Approximate values from a learned model (not calculations).

[ML-HSE06 hybrid DFT] francium plutonium sulfide (Fr₂Pu₃S₆) (No. 12): predicted band gap = 0.00 eV
[ML-r2SCAN meta-GGA] amorphous Ta77Y14Zr9 oxide (remark: a learned potential made the glass): static dielectric constant ε0 = 19.2
[ML-r2SCAN meta-GGA] film of CuAl on BeTe(001): interfacial energy γ = 1.08 J m-2
[ML-r²SCAN with HSE06 band edges] PrInO3 (Pnma), N on O's site (remark: further charges may be stable; 4f levels left out): (+/0) defect level above the top of the valence band = 1.45 eV
[ML-r²SCAN with HSE06 band edges] film of Cu on β-Ga₂O₃(001) (remark: this method failed a lab check): n-type Schottky barrier = 1.26 eV
[ML-HSE06 hybrid DFT] strontium calcium cobalt fluoride (SrCaCoF₆) (No. 163), (2-1-12) facet, from the bulk band edges: ionization energy = 7.04 eV
[an ML model of the study of adsorption in HSE06+D4 (starting from r²SCAN's structures)] zirconium platinum carbide (Zr₄Pt₂C₃) (No. 164), (0001) facet: adsorption energy E_ads of CO calculated using HSE06 with the D4 dispersion correction = -1.02 eV
[ML-r²SCAN+U] calcium molybdenum oxide (Ca₆MoO₈) (No. 225), (110) facet: ionization energy = 2.73 eV
[ML-r²SCAN+rVV10 with HSE06 band edges] Pt(111)–1L-MoSi₂N₄ interface (remark: this method failed a lab check): n-type Schottky barrier = 1.39 eV
[ML-r²SCAN+rVV10] film of Ni(111) on anti-anatase-structured Mo₂N(101) (remark: this method failed a lab check): work of separation = 3.74 J m-2
[ML-HSE06 hybrid DFT] ordered Cs₁.₅K₁.₅Sr₂TaO₆ (No. 9): predicted band gap = 4.43 eV
[ML-r2SCAN meta-GGA] Sr₂Ti₂Pt₂PbO₁₂ (No. 14): formation energy = -2.16 eV/atom